Approximate values from a learned model

When Mg2Mn3NbCoNi4 (I-4) is calculated with ML-r²SCAN, the density of states at the Fermi level is 0.458 per eV per atom.